compound	space group	system	functional	remark	result
ThFe2Ge2	I4/mmm	(103) surface	an ML model of the study of adsorption in HSE06 (starting from r²SCAN's structures)	-	HSE06 adsorption energy of NH3 -0.93 eV
KP2PtRb (021)	Cmcm	-	ML-r²SCAN+rVV10	-	ionisation energy 2.04 eV
Rh(110) contact to single-layer α-In2Se3 (tetrahedral In down)	-	-	ML-r²SCAN+rVV10	-	ideal work of separation (unrelaxed) 2.82 J m⁻²
amorphous Al0.8Ba0.2O1.4 on monolayer MoTe2	-	-	ML-r²SCAN with hybrid band edges	a learned potential made the glass; this method failed a lab check	conduction band discontinuity (barrier for electrons) 2.25 eV
amorphous W51Si41K8 oxide	-	-	ML-r²SCAN+rVV10	a learned potential made the glass	Young's modulus 38.2 GPa
CuMo3O13PdSr3V	P2_1	-	ML-r²SCAN+rVV10	-	predicted VBM–CBM gap 0.17 eV
AsAuPSn	R3m	-	ML-r²SCAN+rVV10	-	intraband plasma frequency 4.68 eV
Ba2BiCsO5	Immm	-	ML-HSE06	-	predicted VBM–CBM gap 2.84 eV